Surrogate-model predictions

ML-r²SCAN+rVV10 gives ScNi2(110) deposited on Cu2HgSiTe4(110) (remark: this method failed a lab check: work of separation) a work of separation per unit area of 2.46 J m⁻². ML-r²SCAN+rVV10 gives Pm-3n Mo3Ga(110) on P3121 GeO2(10-11) (remark: this method failed a lab check: work of separation) a work of separation per unit area of 3.15 J m⁻².